Approximate values from a learned model for real and hypothetical materials

ML-DFT-r2SCAN run on LuSbO4 (space group P21/c) finished: average LTC at room temperature excluding isotope scattering, from r2SCAN Boltzmann transport calculations = 7.4 W/m-K
ML-DFT-r2SCAN run on Sn (space group I41/amd), Rh as a dilute alloying solute finished: solution energy referenced to the solute's elemental chemical potential = -0.41 eV